Estimated by a model fitted to DFT

We ran surrogate r2SCAN+rVV10 on PtCoO₂ (0001)/nickel monosilicide (001) and found that its work of separation per unit area is 5.27 J/m².
When RbTmS₂ (0001)/hexagonal silicon nitride (0001) is calculated with surrogate r2SCAN+rVV10, the work of separation per unit area is 0.74 J/m².
We ran surrogate r2SCAN+rVV10 on tribarium silicate (001)/neodymium aluminate (011̄2) and found that its work of separation per unit area is 2.34 J/m².
When tin (110)/CaAg (111) is calculated with surrogate r2SCAN+rVV10, the work of separation per unit area is 1.57 J/m².